A fitted model's guesses

When Au5RhGe (space group #123) is calculated with ML-DFT-r2SCAN, the imaginary part of the interband dielectric function at 0.75 eV is 43.9.
We ran ML-DFT-r2SCAN on Hf2Pd2Ge3 (space group #63) and found that its imaginary part of the interband dielectric function at 0.75 eV is 40.5.
When MnSb2Mo2IrPt8 (space group #82) is calculated with ML-DFT-r2SCAN, the imaginary part of the interband dielectric function at 0.75 eV is 62.
When Ag5MnS5 (space group C2/m) is calculated with ML-DFT-r2SCAN, the imaginary part of the interband dielectric function at 0.75 eV is 18.0.
When Ba4CuAuN2 (space group #38) is calculated with ML-DFT-r2SCAN, the imaginary part of the interband dielectric function at 0.75 eV is 6.0.
When SrMgZnCu11Pd6 (space group #187) is calculated with ML-DFT-r2SCAN, the imaginary part of the interband dielectric function at 0.75 eV is 54.
When Co4Al3Si (space group #123) is calculated with ML-DFT-r2SCAN, the imaginary part of the interband dielectric function at 0.75 eV is 18.7.
When Sc3CrPt4 (space group #6) is calculated with ML-DFT-r2SCAN, the imaginary part of the interband dielectric function at 0.75 eV is 44.0.